Estimates, from a fitted model

Columns: ML-estimated direct gap [electronvolts]; ML-estimated bandgap [eV]; ML-estimated volume per atom [Å³]; ML-estimated characteristic Debye temperature [K]
Ge0.95Sb0.05 = 0.67 0.52 23.0 330
ScCuSe2 (P3m1) = 1.69 1.33 20.9 260
Ba6V4B5ClO23 = 3.91 3.02 14.40 370
Al6Te10Pb = 1.79 1.69 32.2 180
Rb2CdAu4Se4 = 2.16 2.11 28.2 110
Sr3B2As4 = 1.58 1.45 25.8 240
Mn2EuNbO6 = 1.60 2.02 12.01 420
SrDyAgSe3 (Pnma, #62) = 2.37 2.13 25.4 220
Au3BC3 = 1.82 1.76 14.41 200
Sr2BiNbO6 = 3.34 2.88 14.75 360
NiMo0.25W0.75O4 = 2.67 2.42 10.68 440
Eu2H4C2N7 = 1.87 2.41 11.08 340
Ni0.97Cr0.03WO4 = 2.89 2.86 10.65 430
Pd2NCl = 1.35 1.12 16.38 230
Ta0.2Hf0.5N0.8O1.5 (P21/c, #14) = 3.72 3.16 12.92 380
ZnH6C2TeO6 = 4.34 3.76 10.70 290
molybdenum dinitride (MoN2) (R-3m, #166) = 1.74 1.43 10.07 660
Cd0.7Zn0.3O = 2.15 2.61 12.93 330
GeAl4C4 = 2.87 2.25 11.73 720
ScEuS2 (P3m1, #156) = 1.10 0.97 21.7 320
Nd4Te7 = 0.71 0.63 30.3 210
NaK2BO3 = 5.10 4.86 14.70 370
Nd0.7Bi1.3S3 = 1.54 1.07 24.4 230
Al2Tl2GeS5 = 2.82 2.62 24.9 190
SrSmCuSe3 = 2.18 1.96 24.8 230
Ga1.68Fe0.32O3 = 3.74 3.12 10.52 570
KRbAlI5 = 3.98 3.89 43.8 100
KCaAs = 2.31 1.27 32.0 250
K3Nd5B2O12 = 5.16 4.92 14.74 360
CsTaCrS6 = 1.75 1.35 25.8 190
K2AgBiBr4I2 (Fm-3m, #225) = 2.52 2.15 36.1 130
Ca3PBr3 (Pm-3m) = 3.13 3.18 29.0 280